# Neural-network predictions for known or invented materials (not calculations)

Calculations on W5Ag6 in P63/mcm with ML-DFT (r2SCAN) yield a specific heat cv at 298 K of 0.167 kJ/(kg K).
With ML-r2SCAN+rVV10, we obtain for KCu2AsS4 in I-42m a mass density of 3.63 g/cm3.
With ML-r2SCAN+rVV10, we obtain for GeNTe in Cm a mean vibrational frequency of 243 cm⁻¹.
Calculations on Cd2GeON2 in Cc with ML-DD-r2SCANH with spin-orbit coupling yield an excess of the smallest direct bandgap over the fundamental bandgap at the DD-r2SCANH level of 0.010 eV.